Surrogate-model predictions

3C-SiC (space group F-43m, #216), B–K complex (B_C–K_Si); ML-HSE06 (remark: shallow levels aren't counted); E(3+/2+) - E_VBM 0.08 eV
AlN (space group P63mc), Fe migration by the interstitial mechanism, wurtzite, charge +1; ML-predicted r2SCAN; migration barrier 1.22 eV
GaAs, Ba–Mg complex (Ba_Ga–Mg_Ga); estimated HSE06; binding energy E_b for (Ba_Ga-Mg_Ga)′ formed from Ba_Ga^× + Mg_Ga′ (positive = bound) 0.18 eV
anatase TiO2, N–Cl complex (N_O–Cl_i); surrogate HSE06; binding energy E_b for (N_O-Cl_i)′ formed from N_O′ + Cl_i^× (positive = bound) 0.22 eV
monoclinic HfO2, S–C complex (S_O–C_i); surrogate HSE06; binding energy E_b for (S_O-C_i)′′′′ formed from S_O′ + C_i′′′ (positive = bound) 0.61 eV
Si, Pd at a substitutional site adjacent to the vanadium interstitial; ML-estimated HSE06; binding energy E_b for neutral defects (positive = bound) 1.6 eV
α-quartz GeO2 (space group P3_121, #152), migration of the Mn interstitial, q = +1; ML-predicted HSE06; migration barrier 0.45 eV
c-In2O3, W–vacancy complex (W_In–Va_O); surrogate HSE06; binding energy E_b for Fermi level in the middle of the gap (positive = bound) -1.79 eV
C (space group Fd-3m, #227), Al–F complex (Al_C–F_C); estimated HSE06; binding energy E_b for Fermi level in the middle of the gap (positive = bound) 4.7 eV
m-ZrO2, Si–vacancy complex (Si_O–Va_Zr); ML-estimated HSE06 (remark: shallow levels aren't counted); E(2-/4-) - E_VBM 4.14 eV
beta-Ga2O3 (space group C2/m, #12), Se–vacancy complex (Se_O–Va_Ga); ML-estimated HSE06; binding energy E_b for (Se_O-Va_Ga)^••••• formed from Se_O^•••• + Va_Ga^• (positive = bound) 7.06 eV
GaN, F–Mn complex (F_N–Mn_i); ML-estimated HSE06; binding energy E_b for neutral defects (positive = bound) 1 eV
InP, Be–La complex (Be_In–La_In); estimated HSE06; binding energy E_b for (Be_In-La_In)′ formed from Be_In′ + La_In^× (positive = bound) 0.2 eV
quartz (SiO2) (space group P3_221, #154), Br–S complex (Br_O–S_O); ML-predicted HSE06; binding energy E_b for (Br_O-S_O)′ formed from Br_O′ + S_O^× (positive = bound) 0.6 eV
ordered Hf0.5Zr0.5O2 (space group Pc, #7), S–Fe complex (S_O–Fe_i), ordered alloy; surrogate HSE06; binding energy E_b for (S_O-Fe_i)^• formed from S_O^× + Fe_i^• (positive = bound) 0.36 eV
AlAs, migration of the Co interstitial, q = +1; ML-predicted r2SCAN; migration barrier 0.58 eV
rhombohedral LiTaO3 (space group R3c, #161), migration of the Ni interstitial, q = +3; ML-r2SCAN; migration barrier 2.14 eV
bixbyite Sc2O3 (space group Ia-3, #206), migration of the Br interstitial, q = +1; surrogate r2SCAN; migration barrier 1.54 eV
h-BN, C–Fe complex (C_B–Fe_B); ML-HSE06; binding energy E_b for Fermi level in the middle of the gap (positive = bound) 1.15 eV
theta-Al2O3, Ga–Nb complex (Ga_O–Nb_Al); ML-estimated HSE06; binding energy E_b for (Ga_O-Nb_Al)^••• formed from Ga_O^• + Nb_Al^•• (positive = bound) 0.04 eV